Neural-network predictions for possibly hypothetical materials (not first-principles results).

Th on the Rb site in Rb$_{4}$ThMo$_{4}$O$_{16}$ (space group C2/c) was studied in ML-r2SCAN with HSE06 band edges (remark: further charges may be stable), where its ε(+1/0) − E$_{v}$ equals 4.3 eV.

Within ML-hybrid DFT (HSE06), F at the O position in Ba$_{2}$BiNbO$_{6}$ (space group I$\bar{4}$2m) (remark: further charges may be stable) is found to have an ε(+1/0) − E$_{v}$ of 2.7 eV.

Within ML-hybrid DFT (HSE06), F at the O position in Lu$_{6}$WO$_{12}$ (space group R$\bar{3}$) (remark: further charges may be stable) is found to have an ε(+1/0) − E$_{v}$ of 3.5 eV.

Within ML-hybrid DFT (HSE06), a H interstitial defect in NaPO$_{3}$ (space group P$\bar{1}$) (remark: further charges may be stable) is found to have an ε(+1/0) − E$_{v}$ of 4.5 eV.